About these data: all values are estimated by a machine-learned model of the named method and are neither calculated nor measured. Some random noise has been added.

The ML-HSE06 prediction for the pairing energy (isolated neutral defects minus neutral pair, positive if bound) of a pair of adjacent defects in GaSb (F-43m) comprising one Mo atom in an interstitial position and an interstitial B atom is 2.3 eV.
With exchange and correlation described by ML-HSE06, the pair stabilization energy (energy saved by combining two neutral defects into a neutral complex) for Ga2O3 (C2/m) with a single vanadium atom replacing Ga sitting right next to Br occupying one O site is -0.9 eV.
The short answer is that the ML-HSE06 pairing energy (isolated neutral defects minus neutral pair, positive if bound) for an interstitial Ag atom in the first coordination shell of an interstitial N atom in bulk 2H-WSe2 is 1.3 eV.
For the nearest-neighbour configuration of one Au atom in an interstitial position and B at an interstitial site in hafnon, HfSiO4 (remark: all defects neutral), the defect-pair binding energy expected from ML-HSE06 is 2.8 eV.
The ML-HSE06 data give the defect-pair binding energy for the centre in zinc-blende BAs resulting from the capture of the Zr interstitial by a single B vacancy (remark: all defects neutral) as 4.28 eV.
Question: For anatase TiO2 with Pt at an interstitial site sitting right next to interstitial Ta, what is the binding energy (cost of moving the two defects far apart, all species neutral) in ML-HSE06? Answer: 0.1 eV.
Q: What is the ML-HSE06 pair stabilization energy (energy saved by combining two neutral defects into a neutral complex) for the W interstitial with the Cr_i defect as its nearest neighbour in CdTe? A: 4.1 eV.
Entry for Se occupying one O site adjacent to a single As atom replacing O in α-Al2O3 (remark: all defects neutral): ML-HSE06 defect-pair binding energy = 0.9 eV.
This section concerns one F atom in place of a host O atom in the first coordination shell of one Fe atom in an interstitial position in SiO2 (P3221), whose pair binding strength (energy by which the neutral pair lies below its separate neutral constituents) in ML-HSE06 is 0.2 eV.
Within the ML-HSE06 approximation, the binding energy (cost of moving the two defects far apart, all species neutral) for one Ru atom in an interstitial position directly beside substitutional La on the Mo site in MoS2 (P63/mmc) takes the value 1.7 eV.
When rutile GeO2 containing interstitial Ag and Te at a site normally held by O as nearest neighbours (remark: all defects neutral) is treated with ML-HSE06, the defect-defect binding energy is -0.4 eV.
Result for Al2O3 (R-3c) containing a single Pd interstitial and a single Br atom replacing O as nearest neighbours, ML-HSE06 level, defect binding energy (pair and separate parts all uncharged, positive means bound): about 0.4 eV.
The ML-HSE06 value of the pairing energy (isolated neutral defects minus neutral pair, positive if bound) for monolayer WS2 with one Au atom adsorbed on the sheet sitting right next to one Mo atom adsorbed on the sheet is about 2.3 eV.
As for the F-on-As substitution with the Ga vacancy as its nearest neighbour in zinc-blende GaAs, the neutral complex binding energy with ML-HSE06 comes out at 2.59 eV.
When a pair of adjacent defects in monolayer MoTe2 comprising an added Nb atom on top of the layer and one Nb atom adsorbed on the sheet is treated with ML-HSE06, the defect binding energy (pair and separate parts all uncharged, positive means bound) is about 2.5 eV.
System: the first-neighbour pair formed by a single Na interstitial and the C-on-Zr substitution in ZrSiO4 (I41/amd); functional: ML-HSE06; defect-pair binding energy (all species neutral, positive for attraction): about 3.2 eV.
Here the neutral binding energy (referenced to the two isolated neutral defects, positive if pairing is favoured) for a pair of adjacent defects in zinc-blende GaP comprising one C atom in an interstitial position and the Co interstitial is given by ML-HSE06 as 2.3 eV.
